These calculated values have been blurred a little, so none is exact.

For Te on As's site next to interstitial H in zinc-blende AlAs (F-43m) (remark: Te_As–H_i(+2) is lower with its parts further apart), approximate r2SCAN gives the transition level above valence band (+2/0) as about 0.24 eV.
The approximate r2SCAN prediction for the transition level above valence band (+7/+5) of a defect pair of a silicon-for-aluminum substitution and a carbon-for-oxygen substitution in α-Al2O3 (remark: the host may rearrange around C_O–Si_Al(+7); C_O–Si_Al(+7) may not be converged; C_O–Si_Al(+5) has rearranged away from the named sites; C_O–Si_Al(+5) may not be converged; the host may rearrange around C_O–Si_Al(+5)) is about -0.2 eV.
Modelling La on Zr's site next to P on Si's site in ZrSiO4 (I41/amd) with approximate PBE0, one finds that the transition level above valence band (+1/0) is 0.54 eV.
For a defect pair of a magnesium-for-zinc substitution and a lithium-for-zinc substitution in InGaZnO4 (P2/m, long-range-ordered alloy), the approximate PBE0 transition level above valence band (0/-1) is about 0.9 eV.
Using approximate r2SCAN, we find that the transition level above valence band (0/-1) for a defect pair of a vacant copper site and a nitrogen-for-oxygen substitution in cuprite Cu2O is 0.6 eV.
If you need the transition level above valence band (+1/0) for a defect pair of a vacant aluminum site and a calcium-for-aluminum substitution in 2H-AlN (remark: Ca_Al–v_Al(+1) can rearrange into a lower defect; the host may rearrange around Ca_Al–v_Al(+1); the host may rearrange around Ca_Al–v_Al(0); Ca_Al–v_Al can rearrange into a lower defect), approximate HSE06 gives about 1.75 eV.
For the transition level above valence band (+4/+2) of a defect pair of a vacant phosphorus site and a sulfur-for-phosphorus substitution in ZB InP (remark: at or just beyond a band edge in HSE06), approximate HSE06 yields about -0.5 eV.
Within approximate HSE06, the transition level above valence band (0/-1) for a defect pair of a magnesium-for-hafnium substitution and a gallium-for-hafnium substitution in HfZrO4 (Pc, long-range-ordered alloy) (remark: the host may rearrange around Ga_Hf–Mg_Hf(0); the host may rearrange around Ga_Hf–Mg_Hf(-1)) comes to 1.07 eV.
In this work, the transition level above valence band (+1/-1) for Sn on Al's site in α-Al2O3 (R-3c) at the approximate r2SCAN level is 4.5 eV.
The transition level above valence band (-1/-2) obtained with approximate HSE06 for a defect pair of a manganese-for-gallium substitution and a lithium-for-gallium substitution in wurtzite GaN is about 1.9 eV.
The approximate HSE06 prediction for the transition level above valence band (+3/+2) of a defect pair of a sulfur-for-carbon substitution and a phosphorus-for-carbon substitution in 4H-SiC is about 2.20 eV.
The approximate r2SCAN number for the transition level above valence band (+1/0) of a defect pair of a magnesium-for-gallium substitution and an aluminum-for-gallium substitution in β-Ga2O3 is about 0.09 eV.
